Estimated by a model fitted to DFT

ML-DFT (r2SCAN) gives interstitial Pd (Pd_i) diffusion in La2O3 (space group No. 164) (hexagonal, q = +2) a migration barrier of 1.49 eV.

ML-hybrid DFT (HSE06) gives the vacancy-Be pair (V_In–Be_i) in cubic InP (space group No. 216) (remark: shallow levels aren't counted) a transition level above valence band (0/-1) of 0.24 eV.